Provenance: each value below was estimated by a machine-learned model emulating the named method, and none was calculated or measured. Some random noise has been added.

With surrogate r2SCAN+rVV10, the work of separation after relaxation for a layer of Fe(110) on a substrate of Co2Si-type Ni2Si(210) with S at a coverage of 0.45 ML sandwiched between them (remark: this method has passed no lab check, and failed one on pairs that react) is 1.04 J/m².
If surrogate r2SCAN is used for the interface between NiAl(110) and NiSi2(110) (fluorite structure) containing an amount of C equivalent to 0.44 ML (remark: not checked against measurements), the resulting work of separation after relaxation is 1.90 J/m².
For a layer of Sr(111) on a substrate of TaN-ended ε-Fe2N-type Ta2N(-12-11) with 12.7 H atoms per square nanometre sandwiched between them (remark: this method has passed no lab check, and failed one on pairs that react), we find the surrogate r2SCAN+rVV10 work of separation (relaxed, with the impurity staying on whichever surface gives the lower energy) to be about 1.6 J/m2.
Surrogate r2SCAN+rVV10 puts the work of separation (relaxed separated slabs minus the joined interface, per unit area, with the impurity on its preferred side) for Sn(100) on C40-type TaSi2(10-11) with 8.1e14 Cr atoms per square centimetre between them (remark: this method has passed no lab check, and failed one on pairs that react) at 2.40 J/m².
With surrogate r2SCAN, the relaxed work of separation (cost per unit area of detaching the film, with the impurity on the more favourable face) for the Sb(0001)/ilmenite-type MgTiO3(10-14) boundary decorated with a sheet density of 2.7e14 N atoms per cm² (remark: not checked against measurements) is about 0.0 J/m2.
The predicted interfacial work of separation (both surfaces relaxed, impurity retained by the one that binds it more strongly) for MnP-type NiGe(210) coated with Cu(111), with H at a dose of 3.0e14 cm^-2 at the boundary (remark: this method has passed no lab check, and failed one on pairs that react), using surrogate r2SCAN+rVV10, is 2.2 J/m².
The entry for Au(111) on lithium niobate-type LiTaO3(10-10) with S at 10.7 atoms per nm² where the two meet (remark: this method failed a lab check: a work of adhesion's change between two substrates) records the surrogate r2SCAN+rVV10 relaxed work of separation (cost per unit area of detaching the film, with the impurity on the more favourable face) as 0.5 J/m².
The work of separation for the Pt(111)-on-IrO2(110) (rutile structure) interface carrying N at an areal density of 3.8 nm^-2 (remark: not checked against measurements), according to surrogate r2SCAN, is 1.1 J/m².
Next is the NiAl(110)/N-ended tungsten carbide-type TaN(10-12) interface with 8.0e14 atoms/cm² of O (remark: not checked against measurements), where surrogate r2SCAN puts the work of separation after relaxation at 1.11 J/m².
If you need the work of separation (relaxed, with the impurity staying on whichever surface gives the lower energy) for Sn(100) on rock salt-type HfN(001) with 9.8e14 B atoms per square centimetre trapped beneath the film (remark: this method has passed no lab check, and failed one on pairs that react), surrogate r2SCAN+rVV10 gives 1.89 J/m2.
What does surrogate r2SCAN+rVV10 give for the impurity-modified work of separation of an interface holding N at 10.7 atoms per nm² between Pd(001) and Sr-ended SrSnO3(010) (orthorhombic perovskite structure) (remark: this method failed a lab check: a work of adhesion's change between two substrates)? about 0.2 J/m2.
Surrogate r2SCAN predicts the film-substrate work of separation (including relaxation, with the impurity remaining on the surface where it is more stable) for CuAu(101) deposited over an amount of S equivalent to 0.42 ML on Zr-ended ZrB2(0001) (aluminium diboride structure) (remark: not checked against measurements) to be 0.5 J/m².
For Fe(110) bonded to rock salt-type NaCl(110) with 12.2 atoms of Si per square nanometre in between (remark: this method failed a lab check: a work of adhesion's change between two substrates), the surrogate r2SCAN+rVV10 relaxed work of adhesion is 0.3 J/m².
Q: What is the surrogate r2SCAN+rVV10 film-substrate work of separation (including relaxation, with the impurity remaining on the surface where it is more stable) for MgF2(110) (rutile structure) coated with Al3Sc(111), with H impurities at 1.0e15 cm⁻² at the boundary (remark: this method failed a lab check: a work of adhesion's change between two substrates)? A: about 0.6 J/m².
For a system consisting of Cd(0001) deposited over S impurities at 1.1e15 cm⁻² on rhenium diboride-type ReB2(10-10) (remark: not checked against measurements), the surrogate r2SCAN relaxed work of adhesion is 0.5 J/m².
